# Output of a DFT surrogate for known or invented materials (not calculations)

Ba₃W/a-Al₂O₃ gate stack by ML-r2SCAN meta-GGA (remark: a learned potential made the glass) → unrelaxed work of adhesion 2.41 J m⁻²
C4 Ga1 Mg8 (I4/m), (1 1 0) face by ML-r2SCAN meta-GGA → workfunction 3.30 eV
NaCuInAlTe4 (I-4) by ML-r2SCAN meta-GGA → optical dielectric constant calculated with r2SCAN 7.62
Lu1 N2 Zr1 (R-3m) by ML-HSE06 hybrid DFT → predicted band gap 0.00 eV